ML estimates for real and hypothetical materials (not first-principles results):

ML-HSE06 run on Cd3SiO5 (No. 129), Li on the Cd site (LiCd) (remark: further charges may be stable) finished: ε(+/0) − E_v = 0.13 eV